Estimates for ideal, clean interfaces

Compound	Method	Remark	Result
interface between Sn(100) and Sr-ended SrZrO₃(101)	ML-estimated r2SCAN+rVV10	this method failed a lab check: a work of adhesion's change between two substrates	separation work 0.79 J/m²
AgScSe₂(0001) on top of CuScO₂(101̄0)	ML-estimated r2SCAN+rVV10	-	ideal work of separation (W_sep) 0.64 J/m²
TiAl(001) on top of SrPd₂(110)	ML-estimated r2SCAN+rVV10	-	ideal work of separation (W_sep) 3.46 J/m²
VN(100) on top of RbCaF₃(100)	ML-estimated r2SCAN+rVV10	this method failed a lab check: work of separation	ideal work of separation (W_sep) 0.55 J/m²
Au(110) on top of LiRhO₂(101̄4)	ML-estimated r2SCAN+rVV10	this method failed a lab check: work of separation	ideal work of separation (W_sep) 1.42 J/m²
V₂GaC(0001) on top of SrZnO₂(001)	ML-estimated r2SCAN+rVV10	this method failed a lab check: work of separation	ideal work of separation (W_sep) 3.59 J/m²
Sr₂NI(112̄0) on top of Rb₂PtS₂(011)	ML-estimated r2SCAN+rVV10	-	ideal work of separation (W_sep) 0.32 J/m²
Nb₃Te(100) on top of HfC(100)	ML-estimated r2SCAN+rVV10	-	ideal work of separation (W_sep) 2.93 J/m²
TiAl₃(001) on top of ThSe₂(001)	ML-estimated r2SCAN+rVV10	this method failed a lab check: work of separation	ideal work of separation (W_sep) 1.69 J/m²
Pt₅Se₄(001) on top of InSb(100)	ML-estimated r2SCAN+rVV10	this method failed a lab check: work of separation	ideal work of separation (W_sep) 1 J/m²
V₃S(110) on top of LaBr₃(112̄0)	ML-estimated r2SCAN+rVV10	this method failed a lab check: work of separation	ideal work of separation (W_sep) 0.81 J/m²
V₆C₅(0001) on top of Ti₃InN(111)	ML-estimated r2SCAN+rVV10	-	ideal work of separation (W_sep) 5.45 J/m²